Calculated results with some random noise added

crystal	case	functional	remark	transition level below conduction band (+2/0) [eV]
Si-I	Bi–H complex (Bi_Si–H_i)	approximate HSE06	at or just beyond a band edge in HSE06	0.8